{"compound": "orthorhombic CsNa₂NpO₅", "space_group": "Immm, no. 71", "system": "hydrogen interstitial defect (Hᵢ)", "method": "an ML model of the study of a defect (r2SCAN+rVV10, against HSE06's band edges)", "remark": "further charges may be stable", "energy of formation of the defect with the Fermi energy at the gap centre, in the growth limit that favours it [eV]": 0.04}
{"compound": "monoclinic Fr₃Ga₅N₆", "space_group": "Cm, no. 8", "system": "(010) facet", "method": "ML-r²SCAN", "ionization potential [eV]": 2.42}